crystal	space group	system	functional	remark	result
CaYPd4In2	P-6m2	(0001) face	ML-r2SCAN	-	workfunction 2.40 eV
SrMnN2	P-1	Mn vacancy, in the growth that favours it most	ML-r2SCAN with HSE06 band edges	further charges may be stable	defect formation energy E^f for a mid-gap Fermi level 2.56 eV
amorphous Al12S49Te39	-	-	ML-r2SCAN+rVV10	a learned potential made the glass	gravimetric density 4.01 g/cm3
SrZnPBr	P4/nmm	neutral phosphorus-site vacancy (V(P)), P-rich chemical potentials	ML-r2SCAN	-	defect formation enthalpy ΔHf 2.61 eV